Machine-learning estimates, not calculations

At the ML-r2SCAN+rVV10 level, I4/mcm Mo2B(001) on I-4 Cu2ZnSnS4(100) (remark: this method failed a lab check: work of separation) shows an ideal work of separation (W_sep) of 3.09 J/m². At the ML-r2SCAN+rVV10 level, tetragonal AgLaOS(001) deposited on tetragonal Si₃Ge(110) [diamond structure (100)] shows an ideal work of separation (W_sep) of 2.36 J/m². At the ML-r2SCAN+rVV10 level, cubic ZrB₁₂(110) deposited on bcc Cr(100) shows an ideal work of separation (W_sep) of 5.56 J/m². According to ML-r2SCAN+rVV10, hexagonal VP(101̄0) deposited on tetragonal YB₄(001) has an ideal work of separation (W_sep) of 2.37 J/m². At the ML-r2SCAN+rVV10 level, rhombohedral Ni₃C(011̄2) deposited on NaCl-type NaI(110) (remark: this method failed a lab check: work of separation) shows an ideal work of separation (W_sep) of 0.98 J/m². According to ML-r2SCAN+rVV10, monoclinic Ir₄Si₅(001) deposited on hexagonal Ru(0001) has an ideal work of separation (W_sep) of 4.2 J/m². At the ML-r2SCAN+rVV10 level, orthorhombic Cu₂CdGeS₄(010) deposited on cubic Ar(111) shows an ideal work of separation (W_sep) of 0.15 J/m². At the ML-r2SCAN+rVV10 level, β-Co(111) deposited on rhombohedral Sb(0001) shows an ideal work of separation (W_sep) of 1.68 J/m². According to ML-r2SCAN+rVV10, cubic TiN(100) deposited on hexagonal WC(101̄1) has an ideal work of separation (W_sep) of 2.78 J/m². At the ML-r2SCAN+rVV10 level, Ir(001) on CrB-type VB(111) (remark: this method has passed no lab check, and failed one on pairs that react) shows a separation work of 6.19 J/m². According to ML-r2SCAN+rVV10, Fm-3m TaN(100) on Pm-3m MgAu(111) has an ideal work of separation (W_sep) of 1.57 J/m². At the ML-r2SCAN+rVV10 level, Cu(111) on Ta-terminated ε-Fe2N-type Ta₂N(101̄1) (remark: this method has passed no lab check, and failed one on pairs that react) shows a separation work of 3.89 J/m². At the ML-r2SCAN+rVV10 level, tetragonal Co₂B(110) deposited on hexagonal AuSn(101̄1) shows an ideal work of separation (W_sep) of 3.8 J/m². According to ML-r2SCAN+rVV10, hexagonal YSi₂(112̄0) deposited on cotunnite-type BaH₂(001) (remark: this method failed a lab check: work of separation) has an ideal work of separation (W_sep) of 0.95 J/m². According to ML-r2SCAN+rVV10, P21/c Ag2SiS3(10-1) on F-43m BAs(111)A has an ideal work of separation (W_sep) of 0.81 J/m². At the ML-r2SCAN+rVV10 level, monoclinic TaSb₂(201̄) deposited on high-temperature BaSiO₃(001) (remark: this method failed a lab check: work of separation) shows an ideal work of separation (W_sep) of 0.4 J/m². According to ML-r2SCAN+rVV10, orthorhombic Cu₂GeTe₃(010) deposited on β-TeO₃(112̄0) (remark: this method failed a lab check: work of separation) has an ideal work of separation (W_sep) of 1.29 J/m². At the ML-r2SCAN+rVV10 level, cubic ErSb(100) deposited on cubic ZnS(100) (remark: this method failed a lab check: work of separation) shows an ideal work of separation (W_sep) of 0.81 J/m². According to ML-r2SCAN+rVV10, rhombohedral NaErS₂(101̄4) deposited on orthorhombic CoAsS(010) has an ideal work of separation (W_sep) of 0.78 J/m². At the ML-r2SCAN+rVV10 level, Pm-3n Mo3Ge(100) on F-43m BeS(100) (remark: this method failed a lab check: work of separation) shows an ideal work of separation (W_sep) of 2.44 J/m². At the ML-r2SCAN+rVV10 level, P42/nmc ZrO2(100) on Pnma SnSe(100) shows an ideal work of separation (W_sep) of 0.6 J/m². At the ML-r2SCAN+rVV10 level, trigonal Ti₃O(0001) deposited on TaN(112̄0) (P6̄m2) shows an ideal work of separation (W_sep) of 5 J/m². According to ML-r2SCAN+rVV10, cubic FeRh(111) deposited on face-centered cubic Pb(100) has an ideal work of separation (W_sep) of 2.37 J/m². At the ML-r2SCAN+rVV10 level, tetragonal WSi₂(001) deposited on orthorhombic FeAl₆(001) shows an ideal work of separation (W_sep) of 2.85 J/m².